Learned estimates of DFT results for possibly hypothetical materials

Fe2Sn2In (space group C2/m) by ML-r2SCAN → average interband ε₂ between 800 and 2500 nm 44.3
Li4TiO4 (lithium orthotitanate) (space group P-1, No. 2) by ML-r2SCAN → hydrostatic pressure coefficient of the energy gap 14 meV/GPa
Ca6I5Tl (space group Fmm2, No. 42) by ML-r2SCAN+rVV10 → smallest principal plasma frequency 1.05 eV
Mg15Ru15Si2 (space group Pmm2, No. 25) by ML-r2SCAN → elastic anisotropy index Aᵁ 0.57
BeAg2S2 (space group P-3m1), (01-12) surface by ML-r2SCAN → average surface stress (fxx + fyy)/2 (positive in tension) 0.28 N/m
F3NTa6 (space group R3, No. 146) by ML-r2SCAN (remark: probably metallic, and in good metals electrons carry most of the heat) → κL,min 0.86 W/(m·K)
C9Nb2Zr (space group R-3m, No. 166) by ML-r2SCAN → imaginary dielectric function ε2 (interband only) at 1 eV 22.2
AlIn2S12Ti6 (space group Fd-3m, No. 227) by ML-r2SCAN → vF,rms 1.52 ×10⁵ m/s